Surrogate-model predictions

- crystalline InGaZnO4, with Ga and Zn ordered in rows, Li on Zn's site next to Sc on In's site: surrogate HSE06 (remark: shallow levels aren't counted) transition level above valence band (0/-1) 0.61 eV
- Y3Al5O12 (space group No. 230), vanadium interstitial migration, garnet, q=+2: ML-hybrid DFT (HSE06) migration barrier 1.22 eV